Neural-network predictions for materials that may not exist (not first-principles results):

Sc2S5O13 (P-1)
functional: ML-r²SCAN, quasi-harmonic to first order
r2SCAN-calculated average linear thermal expansivity at T = 300 K: 13.0 ppm/K

Al2V2Ag6B2Ru (P3m1)
functional: ML-r2SCAN
mean linear CTE at 300 K: 14.0 ppm/K

MnGe2O6 (Cmme)
functional: ML-r²SCAN, quasi-harmonic to first order
r2SCAN-calculated average linear thermal expansivity at T = 300 K: 5.0 ppm/K

BiSrLi (P2_1/m)
functional: ML-r²SCAN, quasi-harmonic to first order
r2SCAN-calculated average linear thermal expansivity at T = 300 K: 18.8 ppm/K

V2SiC (P6_3/mmc)
functional: ML-r²SCAN, quasi-harmonic to first order
r2SCAN-calculated average linear thermal expansivity at T = 300 K: 7.0 ppm/K

ordered K0.25Li2.75P (Cm)
functional: ML-r²SCAN+rVV10, quasi-harmonic to first order
r2SCAN-calculated average linear thermal expansivity at T = 300 K: 26.9 ppm/K

FeGaZr2Si2C (C2)
functional: ML-r²SCAN, quasi-harmonic to first order
r2SCAN-calculated average linear thermal expansivity at T = 300 K: 8.3 ppm/K

Ga6In3Hf2La3S20 (P-1)
functional: ML-r²SCAN, quasi-harmonic to first order
r2SCAN-calculated average linear thermal expansivity at T = 300 K: 11.2 ppm/K

Ga2Ti3MgTm2O13 (P1)
functional: ML-r2SCAN
mean linear CTE at 300 K: 7.7 ppm/K

Ba4Al23 (Pm-3n)
functional: ML-r²SCAN, quasi-harmonic to first order
r2SCAN-calculated average linear thermal expansivity at T = 300 K: 15.3 ppm/K

NbCu3Si3Ni2 (Immm)
functional: ML-r²SCAN, quasi-harmonic to first order
r2SCAN-calculated average linear thermal expansivity at T = 300 K: 11.7 ppm/K

AlAgS2 (I-42d)
functional: ML-r2SCAN
mean linear CTE at 300 K: 6.3 ppm/K